FrK2PaBiF14 in P-1 by ML-HSE06 -> estimated band gap Eg 3.12 eV
FrLu2F7 in Cmmm by ML-HSE06 -> estimated band gap Eg 8.29 eV
MgZnB₂₄C₄ in Imm2 by ML-HSE06 -> estimated band gap Eg 2.42 eV
FrPbF3 in R-3 by ML-HSE06 -> estimated band gap Eg 5.04 eV
La₂Ni₂SbP in P-6m2 by ML-HSE06 -> estimated band gap Eg 0.00 eV
ScRh₃O₆ in R-3 by ML-HSE06 -> estimated band gap Eg 2.81 eV
B3O3Br3 in P63/m by ML-HSE06 -> estimated band gap Eg 5.92 eV
Hf2Ir2BiSb in Pm by ML-HSE06 -> estimated band gap Eg 0.84 eV
Rb₂OsF₆ in I4/mmm by ML-HSE06 -> estimated band gap Eg 2.29 eV
InSbSeS₂ in R3m by ML-HSE06 -> estimated band gap Eg 1.21 eV
FrSbCl₄ in C2/m by ML-HSE06 -> estimated band gap Eg 4.02 eV
LiMg₃SiSe₄Br₃ in P6₃ by ML-DD-RSH-CAM with spin-orbit coupling -> estimated band gap Eg 4.71 eV